Task: estimate the ML-r²SCAN+U and HSE06 result for Ca₂BiSbO₆ (P2₁/c).
Answer: static dielectric constant 26.9